Machine-learning estimates for possibly hypothetical materials

Crystal  Space group  System  Method  Remark  Result
K3Al2As3  P21/m  Ge on As's site, in the growth that favours it most  ML-r²SCAN+rVV10 with HSE06 band edges  further charges may be stable  formation energy with Fermi level at valence band top (charge +2) 1.02 eV
Cmc21 Ca3Ti2O7(100) on Pa-3 PtP2(100)  -  -  ML-r²SCAN+rVV10  -  interface dipole -3.63 eV
Os3Mo3Al2  R32  -  ML-r²SCAN  -  daylight through a 10 nm film 12.0 %
NaInSnBr6  P312  -  ML-r²SCAN  -  r2SCAN gap without the coupling 1.89 eV
La2O2Se  P-3m1  point defect N_O, in the growth that favours it most  ML-r²SCAN with HSE06 band edges  further charges may be stable  formation energy with Fermi level at valence band top (charge +2) 0.45 eV
Hf2MgSc6Ta2C5  P63/mmc  -  ML-r²SCAN  -  resistivity times mean free path along best axis 19.6 ×10⁻¹⁶ Ω m²
Zn3CrN4  I-42m  -  ML-r²SCAN shifted to the HSE06 gap  -  refractive index at 589 nm 3.43
Rb3YSb2O6  P-3m1  -  ML-r²SCAN  -  electron mass (in the ab plane) 0.77 m_e